Machine-learning estimates, not calculations

According to ML-estimated HSE06, interstitial Mn diffusion in zinc-blende ZnTe (doubly positive) has a migration barrier of 0.67 eV.
According to ML-HSE06, a nearest-neighbor N_C–O_C pair in C (carbon) (No. 227) (remark: shallow levels aren't counted) has a transition level above valence band (+1/0) of 2.21 eV.
At the surrogate HSE06 level, a nearest-neighbor N_O–Cr_i pair in ferroelectric orthorhombic hafnium oxide (remark: shallow levels aren't counted) shows a transition level above valence band (+7/+6) of 0.77 eV.
At the ML-HSE06 level, C on Al's site next to Si on Al's site in wurtzite AlN (P63mc) shows a binding energy (positive if they attract) (Fermi level at the conduction band's bottom) of 2.33 eV.
At the ML-estimated HSE06 level, a nearest-neighbor Al_Si–Pd_Si pair in diamond cubic silicon shows a binding energy (positive if they attract) (Al_Si(-1) + Pd_Si(+1) → Al_Si–Pd_Si(0)) of 0.91 eV.
According to ML-HSE06, a nearest-neighbor Cu_i–Cu_i pair in 4H-silicon carbide (remark: shallow levels aren't counted) has a transition level above valence band (+2/0) of 1.98 eV.
According to ML-HSE06, a nearest-neighbor Mo_Zr–N_O pair in monoclinic zirconia (remark: shallow levels aren't counted) has a transition level above valence band (+4/+1) of 1.21 eV.
At the ML-HSE06 level, a nearest-neighbor Cl_N–Cr_i pair in wurtzite gallium nitride (No. 186) shows a binding energy (positive if they attract) (Cl_N(+2) + Cr_i(+3) → Cl_N–Cr_i(+5)) of -2.51 eV.